ML estimates for possibly hypothetical materials.

Within ML-r2SCAN+rVV10, a (2 1 1) slab of tetragonal Ga2AuLiTe4 (#121) is found to have a valence band maximum below the vacuum level of 5.21 eV.
Within ML-r2SCAN with hybrid band edges, a-GaInO3 on a GaN substrate (remark: a learned potential made the glass; this method failed a lab check) is found to have an Ec(GaInO3) - Ec(GaN) of -1.02 eV.
tetragonal Zn3Cu6Ge3Pd10Se14 (#121) was studied in ML-r2SCAN (remark: without LO-TO splitting), where its ω_max(Γ) equals 270 cm-1.
A (0 0 1) slab of triclinic LiAgSn2F10·2H2O (#1) was studied in ML-r2SCAN, where its surface energy equals 0.18 J/m2.
A (10-14) slab of rhombohedral CdCa3O4 (#167) (from the bulk band edges) was studied in ML-HSE06, where its valence band maximum below the vacuum level equals 5.07 eV.
amorphous Li33Sb24Si13Se30 was studied in ML-r2SCAN (remark: a learned potential made the glass), where its static dielectric constant ε0 equals 16.4.
A (0001) slab of rhombohedral Sc4Ra3O9 (#148) was studied in ML-r2SCAN, where its surface energy equals 0.98 J/m2.
Within ML-HSE06, monoclinic FeMnOSe (#11) is found to have an estimated bandgap of 1.84 eV.
Within ML-r2SCAN+rVV10, R-3 CrI3(0001) on P63/mmc WS2(0001) (remark: this method failed a lab check) is found to have a work of separation of 0.26 J/m2.
Within ML-r2SCAN+rVV10 with HSE06 band edges, a film of TiO(20-1) on MgPSe3(0001) (remark: this method failed a lab check) is found to have an n-SBH of 1.27 eV.
triclinic CrHoO4Br (#2) was studied in ML-HSE06 (remark: 4f levels left out), where its estimated bandgap equals 1.81 eV.
Within ML-r2SCAN and r2SCAN+rVV10, orthorhombic Sn2Zn2ZrS7 (#62) is found to have a static relative permittivity of 20.9.
Within ML-RPBE, a (10-10) slab of hexagonal Zr3SnN2 (#194) is found to have a H adsorption energy (RPBE) of -0.36 eV.
Within ML-r2SCAN, rhombohedral K2B2Ta3WO12 (#160) is found to have an electrical resistivity at 300 K of 76 micro-ohm cm.
Si–As–Te–Se glass (22 at.% Si, 22 at.% As, 24 at.% Te and 32 at.% Se) was studied in an ML model of a learned potential, where its density equals 3.94 g/cm³.
Within ML-r2SCAN, a (3 1 1) slab of cubic Cr2CdO4 (#227) is found to have a valence band maximum below the vacuum level of 4.21 eV.
Within ML-r2SCAN, rhombohedral C11H13N5 (#166) is found to have a modulus of rigidity of 4.49 GPa.
Within ML-r2SCAN on a learned potential's paths, arsenic diffusing interstitially in orthorhombic AuZrAs (#62) (path: the easiest) is found to have a migration energy of 0.60 eV.
Within ML-r2SCAN, a (12-30) slab of trigonal Sn2FeLa6S14 (#143) is found to have a valence band maximum below the vacuum level of 4.54 eV.
Within ML-r2SCAN+rVV10, orthorhombic Cd2BaTe3 (#63) is found to have a heat of formation of -0.98 eV atom⁻¹.
Ba11Sr3ZnSnAu15 (I4/mmm) was studied in ML-r2SCAN, where its plasma frequency equals 3.16 eV.
Within ML-r2SCAN, a (2 1 0) slab of cubic B2MnCo (#225) is found to have an E_vac − EF of 4.67 eV.
Within ML-r2SCAN with HSE06 band edges, Co in contact with 4H-SiC(000-1) (remark: this method failed a lab check) is found to have an n-SBH of 1.35 eV.
Co migration by the vacancy mechanism in TaCo7 (Fm-3m) (path: the easiest) was studied in ML-r2SCAN on a learned potential's paths, where its migration energy equals 0.94 eV.